Q: What does ML-r²SCAN+rVV10 give for SbTe6 (space group R-3)?
A: The heat of formation is 0.1 eV atom⁻¹.

Q: What does ML-RPBE give for the (112) surface of Cr2FePt2 (space group I4mm)?
A: The RPBE ΔE_ads(*H) is -0.5 eV.

Q: What does ML-r2SCAN give for a-(SiO₂)₀.₆₀₆(CaO)₀.₂₅₁(Na₂O)₀.₀₈₆(Nb₂O₅)₀.₀₅₇ (remark: a learned potential made the glass)?
A: The ε(0) is 8.

Task: estimate the ML-r2SCAN result for rhombohedral GaPbTe₂ (space group R-3m).
Answer: electrical resistivity at 300 K 59 μΩ·cm

Task: estimate the ML-HSE06 result for tetragonal Zn₂Al(SO₄)₂ClF₂·4H₂O (space group I4/m).
Answer: optical permittivity ε_opt 2.4

Q: What does ML-DD-r²SCANH with spin-orbit coupling give for monoclinic Rb₂ZrZn₅Te₅Se₃ (space group Cm)?
A: The predicted E_gap is 1.8 eV.

Task: estimate the ML-r²SCAN+rVV10 result for orthorhombic Ti₃B₄(001) grown on rhombohedral RbLaSe₂(10-14) (remark: this method failed a lab check).
Answer: work of separation 1.0 J/m²

Task: estimate the ML-r²SCAN and r²SCAN+rVV10 result for tetragonal Ra₂IBrF₂ (space group P4mm).
Answer: static ε_r 8